Compound; Functional; Specific interfacial energy [J/m2]
TaPt3 on β-Ga2O3(001); ML-r²SCAN; 1.6
MnSi on InGaAs2(110); ML-r²SCAN; 2.1
CrB₂/Si(111) Schottky contact; ML-r²SCAN; 1.3
ZrNi₃/BeTe(110) Schottky contact; ML-r²SCAN; 0.9
Pd/GaSb(001) Schottky contact; ML-r²SCAN; -2.1
TiZn₂/BAs(001) Schottky contact; ML-r²SCAN; 0.8
NbAl3 on Si(111), with segregated S; ML-r²SCAN; 1.0
VPd₃/AlGaN₂(0001) Schottky contact; ML-r²SCAN; 1.4
AuIn₂/Si(110) Schottky contact, with Sb segregation; ML-r²SCAN; 0.9
TaSn₂/AlAs(001) Schottky contact; ML-r²SCAN; 1.0
Zr₅Si₃/InGaP₂(001) Schottky contact; ML-r²SCAN; -0.3
La3Se4 on O-terminated diamond(111); ML-r²SCAN; -4.6
MgGa₂/ZnS(110) Schottky contact; ML-r²SCAN; 0.0
HfB2 on AlN(000-1); ML-r²SCAN; 2.2
YIr/Si(001) Schottky contact, with Ga segregation; ML-r²SCAN; -0.1
ErH₂/ZnO(0001̄) Schottky contact; ML-r²SCAN; -5.4
NbSi₂/β-Ga₂O₃(100) Schottky contact; ML-r²SCAN; 1.0
VGe₂/GaN(0001) Schottky contact; ML-r²SCAN; 1.8
Tl on CdS(10-10); ML-r²SCAN; 0.2
Y₂C/O-terminated diamond(111) Schottky contact; ML-r²SCAN; -6.4
ScB₁₂/3C-SiC(001) Schottky contact; ML-r²SCAN; 2.0
VNi3 on c-BN(110); ML-r²SCAN; 3.8
AuAl₂/AlSb(001) Schottky contact; ML-r²SCAN; 0.9
Fe5Si3 on SiGe(110); ML-r²SCAN; 1.8